Output of a DFT surrogate for possibly hypothetical materials (not simulated directly)

- WSi2N4 monolayer supported on NiAl (110): ML-r2SCAN+rVV10 with HSE06 band edges (remark: this method failed a lab check) barrier height ΦBn 1.64 eV
- LiOs3B (100) surface (space group Pm-3m): ML-r2SCAN meta-GGA specific surface energy 2.09 J/m^2
- MgBeNiO3 (space group P3m1): ML-HSE06 hybrid DFT static dielectric constant ε0 10.2
- amorphous Y51Nb36Lu13 oxide: ML-r2SCAN+rVV10 (remark: a learned potential made the glass) E_form -3.50 eV per atom
- La3S4 on 6H-SiC (000-1): ML-r2SCAN with HSE06 band edges (remark: this method failed a lab check) barrier height ΦBn 1.98 eV
- Si3Se3S4 (space group P-4): ML-vdW-DF-cx formation energy from the elements -0.47 eV per atom
- O in Co at 550 K: ML-r2SCAN meta-GGA grain boundary segregation free energy -1.04 eV
- rhenium (space group P63/mmc), dilute solid solution of barium: ML-r2SCAN meta-GGA solution enthalpy referenced to the pure solute element 6.68 eV